Estimates, from a fitted model

compound | ML-estimated Debye temperature θ_D [kelvin]
Yb2Ge2Au3 = 180
LaMn6Ge6 = 450
Al18Ge2In3 = 310
LaCu0.7275S0.2425Sb2 = 250
O8TiW2 = 340
Tl0.875Pb0.125 = 78
WH2 = 420
Nd2Pd1.4Mg1.6 = 200
HoO2Tl = 250
NiPRh = 400
GdPd3B0.14Si0.21 = 250
HfSnTa = 230
Ag6B2Co5Ni3W2 = 300
Mn2.96Fe0.04In0.91C = 380
CrSb0.85N0.15 = 320
Li0.97Na0.03PO3 = 530
As2CuHf [P4/nmm, #129] = 280
HNbSe2 = 280
AuLuZn4 = 270
Ni5As1.9Nb0.1O12 = 460
LiSe6 = 170
Co3Hf3Ni3V = 290
Al3EuPt = 280
As2Cs2GeSe9 = 150
HfMoTaTiV [Im-3m, #229] = 270
LuN2Ru = 410
Ga15Rh2S15 = 310
Al24Pt3Tb8Y2 = 400
Gd2Te4Zn = 180
Ca9HoSb7 = 250
Ba2Cs4N5O10 = 170
CaAg2SnSe4 = 160